Approximate values from a learned model for materials that may not exist:

ML-r2SCAN+U shifted to the HSE06 gap predicts that tetragonal GeMnO6Ti (P42nm) has a static refractive index n(0) of 2.39.
ML-r2SCAN+rVV10 predicts that Fd-3m PrMg2(100) on P63/mmc Lu(10-10) has a contact potential difference Φ(film) − Φ(substrate) of -0.39 eV.
ML-r2SCAN gives tetragonal In2NbPdTa5V4 (P4/mmm) a r.m.s. Fermi speed of 2.53 ×10⁵ m/s.
ML-r2SCAN gives Y3Zn7Si4 (Immm) a volumetric mass density of 5.75 g cm⁻³.
ML-r2SCAN+U and HSE06 predicts that tetragonal CoO7Si2Sr2 (P-421m) has an ionic permittivity of 5.3.
ML-r2SCAN+U gives cubic Fe3LaO12Zr4 (Im-3) an energy separation to the next conduction band of the same spin of 0.05 eV.
ML-r2SCAN predicts that orthorhombic N8OSi6Sr (Imm2) has a magnitude of the piezoelectric charge constant under hydrostatic pressure of 4.15 pC/N.
ML-r2SCAN gives orthorhombic Ag3Ge8Ho3 (Immm) a spectral reflectance R(λ) at 633 nm of 59.2 %.
ML-HSE06 with spin–orbit coupling predicts that the Zn0.625Mg0.375S0.875Se0.125–Si heterointerface, (110) orientation, at the in-plane lattice constant of Ge has a predicted band gap E_g of the second layer of 0.96 eV.
ML-r2SCAN+rVV10 gives tetragonal ordered CdTe0.5Se0.5 (P-4m2) (at 300 kelvin) a four-phonon percentage of the total scattering rate of heat-carrying phonons of 32.9.
ML-r2SCAN with HSE06 band edges predicts that a N-on-O antisite in orthorhombic Co3Mn3N2O6 (C222) (remark: further charges may be stable) has an E_CBM - E(+1/0) of 1.90 eV.
ML-r2SCAN+rVV10 shifted to the HSE06 gap predicts that Na3BiS3 (P42/m) has a long-wavelength refractive-index anisotropy of 0.088.
ML-r2SCAN predicts that orthorhombic Hg2Sc3Se8Y (C222) (at 300 kelvin) has a τ_median of heat-conducting phonons of 9.9 ps.
ML-r2SCAN gives Sr6Ti6Cd2C2N3 (P-6m2) a r.m.s. Fermi speed of 2.82 ×10⁵ m/s.
ML-r2SCAN shifted to the HSE06 gap gives orthorhombic BiCuHfS4 (Imma) a n at 589 nm of 3.65.
ML-r2SCAN+U gives BaPdF6 (R-3) a hole effective mass along the c axis of 8.1 m_e.
ML-r2SCAN predicts that cubic AsCs2F6Fr (Fm-3m) has an average volume per atom of 23.5 Å³/atom.
ML-r2SCAN+U gives triclinic Co2CuO8P2 (P-1) a Θ_D from the first moment of the phonon DOS of 899 K.
ML-r2SCAN with spin–orbit coupling gives rhombohedral As2BaNb2O11 (R-3m) a valence-band spin splitting Δ_v of 0.00 meV.
ML-r2SCAN predicts that CdIn4P4S (R3m) has a F_vib(298 K) of -17 meV atom⁻¹.
ML-HSE06 gives Rb3Ba2F7 (I4/mmm) a predicted SOC-corrected band gap of 7.13 eV.
ML-r2SCAN predicts that PdIr4 (I4/m) has an inverse volume compressibility of 327 GPa.
ML-r2SCAN+rVV10 and r2SCAN predicts that tetragonal SnTe4Tl2Zn (I-42m) has a maximum thickness-mode electromechanical coupling coefficient k_t² of 0.58 %.
ML-r2SCAN predicts that monoclinic Ga3O6Pr (C2/c) has an E_b (electron polaron) of 105 meV.